Output of a DFT surrogate for materials that may not exist (not first-principles results)

Calculations on Mo$_4$H$_{14}$F$_2$N$_2$O$_{10}$P$_2$U$_2$ (P$\bar{1}$) with ML-r2SCAN+rVV10 yield a valence-band separation E$_{v1}$ − E$_{v2}$ of 0.044 eV.
Calculations on ThAgSb$_2$Se$_6$ (P2$_1$/c) with ML-r2SCAN+rVV10 yield a valence-band separation E$_{v1}$ − E$_{v2}$ of 0.016 eV.